Surrogate-model predictions

Within surrogate r2SCAN+rVV10, tetragonal TiGa3(112) on rhombohedral GeSb2Te4(0001) (remark: this method failed a lab check: work of separation) is found to have a work of separation of 0.78 J/m².